Learned estimates of DFT results for real and hypothetical materials:

| crystal | symmetry | theory | remark | result |
|---|---|---|---|---|
| Cs2CoSiO4 | Cmc21 | ML-r2SCAN+U | - | Debye temperature from the mean phonon frequency 638 K |
| amorphous 72ZrO2-23SiO2-5BaO (mol%) | - | ML-r2SCAN+rVV10 | a learned potential made the glass | average coordination number of the cations 6.0 |